Estimated by a model fitted to DFT

Pnma LaAsTe(100) on P4/nmm LaOF(101); ML-predicted r2SCAN+rVV10; separation work 0.57 J/m^2
InSb(110) [F4̄3m] with a ZrRu(110) [Pm3̄m] overlayer; ML-predicted r2SCAN+rVV10 (remark: this method failed a lab check: work of separation); separation work 2.11 J/m^2
P4/nmm HfSiS(001) on Fd-3m LiGa(100); ML-predicted r2SCAN+rVV10; separation work 0.53 J/m^2
Fm-3m Co2MnGe(110) on Cmcm ZrSi2(021); ML-predicted r2SCAN+rVV10; separation work 3.39 J/m^2